Values estimated by a neural network for materials that may not exist:

ML-r²SCAN+rVV10 gives a-NbTeS (atomic ratio Nb:Te:S = 22:30:48) (remark: a learned potential made the glass) a volumetric mass density of 4.34 g/cm³.

ML-r²SCAN and HSE06 gives PbCdGeO5 [C2/c] a static dielectric constant of 14.6.

ML-r²SCAN+D3 predicts that a-GeSiTeSe (atomic ratio Ge:Si:Te:Se = 13:4:64:19) (remark: a learned potential made the glass) has a per-atom formation energy of 0.01 eV per atom.

an ML model of a dielectric-dependent hybrid with spin–orbit coupling gives the junction between NaNbO3 and Ba0.5Pb0.5TiO3, (001) orientation, at the in-plane lattice constant of BaSnO3 (remark: this method failed a lab check) a CBO (second layer − the first layer) of 0.15 eV.

an ML model of a dielectric-dependent hybrid with spin–orbit coupling gives the junction between Ba0.5Pb0.5Hf0.25Sn0.75O3 and Sr0.5Pb0.5ZrO3, (001) orientation, at the in-plane lattice constant of BaHf0.5Sn0.5O3 (remark: this method failed a lab check) a CBO (second layer − the first layer) of 0.89 eV.

ML-RPBE gives a (10-13) slab of Zr4Ge2CN [P-3m1] a RPBE-calculated oxygen adsorption energy ΔE_O* of -1.89 eV.

ML-DFT-r2SCAN predicts that a (110) slab of Fe3CoAl4 [Cmmm] has a surface energy of 2.26 J m⁻².

ML-DFT-HSE06 gives a substitutional C impurity at the P site (C_P) in CaIn2P2 [P6_3/mmc] (remark: further charges may be stable) a (0/−) thermodynamic transition level above the valence band edge of 0.00 eV.